Estimates, from a fitted model

For each compound: ML-estimated bandgap [eV]; ML-estimated enthalpy of formation [eV/atom]
NaAlS2 | 4.34, -1.47
potassium selenide KSe (I4/mcm) | 1.73, -1.10
magnesium sulfide Mg3S4 (P4_2/mbc) | 3.08, -1.41
Li2Al2GeS6 | 3.83, -1.18
lead strontium sulfide Pb0.92Sr0.08S | 0.77, -0.63
Fm-3m Ba2ScAs0.99P0.01O6 | 4.25, -3.01
Ba2MnN2 | 0.72, -0.74
NdSeO | 1.76, -2.76
Cs6AsS5Br | 2.65, -1.30
sodium hafnium mercury sulfide Na2Hf2Hg3S8 | 2.39, -1.06
BaBiO(VO4) | 2.91, -2.40
Cd2As0.1P2.9Cl | 1.89, -0.46
SeI | 1.73, 0.02
Ba2As0.7Bi1.3Se5 | 1.02, -1.18
rubidium silver fluoride Rb0.99Ag0.01F | 8.72, -2.83
potassium barium lutetium oxide KBaLu5O9 | 5.06, -3.56
tin calcium sulfide Sn0.9Ca0.1S | 1.21, -0.65
AlIn0.1Ga0.9As2 | 1.95, -0.50
Ag3SbSe3 | 1.61, -0.18
La2Mo2S2O13 | 3.85, -2.34
Pr3ScO6 | 4.61, -3.81
GdZnSbO | 1.04, -1.80
Hg3LiPSe6 | 1.62, -0.38
GeSe3 | 1.79, -0.23
rhodium holmium sulfide Rh1.92Ho0.08S3 | 0.71, -0.60
KO6S2Sc | 5.55, -2.22
gallium silver titanium sulfide GaAgTiS4 | 1.13, -0.97
Se0.95S0.05O3 | 4.05, -0.60
PbCuSeF | 1.61, -1.10
potassium europium lead sulfide KEuPbS4 | 1.24, -1.21
cesium lithium bismuth selenide Cs0.99Li0.01Bi3Se5 | 0.42, -0.53
lithium iron vanadium oxide LiFe2VO6 | 1.78, -2.08